{"formula": "radium aluminum lutetium oxide (RaAl₂Lu₂O₇)", "sg": "R32", "xc": "ML-DFT (r2SCAN)", "largest energy harvesting figure of merit e_31,f²/ε [GPa]": 1.62}
{"formula": "LiIn₂PTe₂", "sg": "I-4m2", "case": "at a temperature of 300 K", "xc": "ML-r2SCAN+rVV10", "lattice thermal conductivity including grain-boundary scattering (100 nm grains) [W/(m·K)]": 4.4}